Surrogate-model predictions

[surrogate r2SCAN+rVV10] hexagonal InN(0001)A/cubic Tl2PtCl6(111) interface: work of separation W_sep = 1.29 J m-2
[surrogate r2SCAN+rVV10] I4/mmm MoSi2(101) on P-1 In4Sn3O12(001) (remark: this method failed a lab check: work of separation): work of separation W_sep = 2.8 J m-2
[surrogate r2SCAN+rVV10] trigonal AlPO4(0001)/trigonal BaMg2Sb2(0001) interface: work of separation W_sep = 1.74 J m-2
[surrogate r2SCAN+rVV10] pyrochlore Bi2Ru2O7(100)/cubic pyrochlore Ca2Ta2O7(100) interface (remark: this method failed a lab check: work of separation): work of separation W_sep = 1.64 J m-2
[surrogate r2SCAN+rVV10] cementite-type Cr3C(011)/hexagonal Nb2AlC(0001) interface: work of separation W_sep = 5.25 J m-2
[surrogate r2SCAN+rVV10] Pnma NiSi(001) on Cmcm NbB(010): work of separation W_sep = 4.21 J m-2
[surrogate r2SCAN+rVV10] hexagonal ScB2(10-11)/cubic TiW(110) [bcc (110)] interface: work of separation W_sep = 4.07 J m-2
[surrogate r2SCAN+rVV10] monoclinic As2Se3(010)/rhombohedral KSmS2(10-14) interface: work of separation W_sep = 0.32 J m-2
[surrogate r2SCAN+rVV10] interface between Ni(111) and andalusite-type Al2SiO5(001) (remark: this method failed a lab check: a work of adhesion's change between two substrates): work of separation W_sep = 1.08 J m-2
[surrogate r2SCAN+rVV10] fcc Cu(110)/h-YInO3(10-10) interface (remark: this method failed a lab check: work of separation): work of separation W_sep = 1.49 J m-2
[surrogate r2SCAN+rVV10] P63/mmc AlTi4N3(0001) on R-3m RbPrSe2(10-11) (remark: this method failed a lab check: work of separation): work of separation W_sep = 1.29 J m-2
[surrogate r2SCAN+rVV10] Cmmm Nb5B6(010) on R-3c Ni3C(10-14): work of separation W_sep = 5.19 J m-2
[surrogate r2SCAN+rVV10] hexagonal Cr2AlC(0001)/cubic ZrRh3(100) interface: work of separation W_sep = 5.61 J m-2
[surrogate r2SCAN+rVV10] body-centered cubic Ta(110)/orthorhombic Ni2Si(100) interface: work of separation W_sep = 4.5 J m-2
[surrogate r2SCAN+rVV10] Fm-3m Co(100) on I41/amd ThSiO4(110) (remark: this method failed a lab check: work of separation): work of separation W_sep = 1.19 J m-2
[surrogate r2SCAN+rVV10] ε-Ni3N(0001)/cubic ZrN(100) interface: work of separation W_sep = 3.23 J m-2